Properties predicted by machine learning for possibly hypothetical materials (not simulated directly):

Compound & Symmetry & Method & Effective longitudinal optical phonon frequency [meV] \\
\hline
Y$_{2}$O$_{2}$Se & P$\bar{3}$m1, #164 & ML-r²SCAN & 55 \\
Ba$_{3}$ZrZn$_{3}$Sn$_{4}$O$_{15}$ & P$\bar{3}$m1, #164 & ML-r²SCAN+rVV10 and r²SCAN & 52 \\
KSn$_{3}$Cl$_{7}$ & R$\bar{3}$m, #166 & ML-r²SCAN+rVV10 and r²SCAN & 21 \\
Ag$_{3}$HS$_{2}$ & R$\bar{3}$m, #166 & ML-r²SCAN+rVV10 and r²SCAN & 21 \\
La$_{2}$O$_{2}$Se & P$\bar{3}$m1, #164 & ML-r²SCAN & 49 \\
Mg$_{2}$Si$_{3}$Ge$_{3}$O$_{14}$ & R32, #155 & ML-r²SCAN & 76 \\
Be$_{5}$Zn$_{2}$Te$_{6}$Se & Cm, #8 & ML-r²SCAN & 42 \\
OsGa$_{2}$ & Fddd, #70 & ML-r²SCAN & 27 \\
AgCd$_{2}$GaSe$_{2}$S$_{2}$ & Cm, #8 & ML-r²SCAN+rVV10 and r²SCAN & 26 \\
Mg$_{2}$(SeO$_{3}$)F$_{2}$ & Pnma, #62 & ML-r²SCAN & 68 \\
SrHg$_{5}$Se$_{6}$ & C2/m, #12 & ML-r²SCAN & 12 \\
KCaGaF$_{6}$ & P$\bar{3}$1c, #163 & ML-r²SCAN & 40 \\
Pb$_{2}$OF$_{2}$ & P4$_{2}$/nmc, #137 & ML-r²SCAN & 40 \\
SnH$_{5}$C$_{2}$NbO$_{3}$ & Cc, #9 & ML-r²SCAN+rVV10 and r²SCAN & 42 \\
Al$_{4}$In$_{2}$Sb$_{3}$P$_{3}$ & I4$_{1}$/a, #88 & ML-r²SCAN+rVV10 and r²SCAN & 34 \\
SrFeIrO$_{4}$ & Pca2$_{1}$, #29 & ML-r²SCAN & 47 \\
CaScO(BO3) & Ccc2 & ML-r²SCAN & 72 \\
B$_{3}$Ga$_{5}$O$_{12}$ & Ia$\bar{3}$d, #230 & ML-r²SCAN & 75 \\
SrSe$_{2}$ & C2/c, #15 & ML-r²SCAN+rVV10 and r²SCAN & 19 \\
AgCdAlTe3 & Cm & ML-r²SCAN+rVV10 and r²SCAN & 24 \\
ZnMgS$_{2}$ & Pmn2$_{1}$, #31 & ML-r²SCAN & 46 \\
HgZn$_{3}$Te$_{4}$ & P$\bar{4}$3m, #215 & ML-r²SCAN & 19 \\
UTi2FeAgO9 & P4/nmm & ML-r²SCAN & 65 \\
BaGa$_{2}$SiS$_{6}$ & P1, #1 & ML-r²SCAN & 22 \\
Ag$_{3}$(SO$_{4}$)Cl & P2$_{1}$/m, #11 & ML-r²SCAN & 25 \\
SrNpAsO6 & P312 & ML-r²SCAN & 54 \\
Ga$_{2}$SiH$_{4}$ & Cmcm, #63 & ML-r²SCAN & 39 \\
Rb$_{18}$Ni$_{3}$SnHgS$_{15}$ & P$\bar{1}$, #2 & ML-r²SCAN+rVV10 and r²SCAN & 20 \\
Hf$_{3}$Si$_{9}$N$_{4}$O$_{18}$ & P$\bar{6}$m2, #187 & ML-r²SCAN & 84 \\
Al2SiO5 & Cc & ML-r²SCAN & 102 \\
MgCaAl$_{4}$O$_{8}$ & Imm2, #44 & ML-r²SCAN & 68 \\
RbUO$_{3}$Cl & P$\bar{6}$m2, #187 & ML-r²SCAN & 37 \\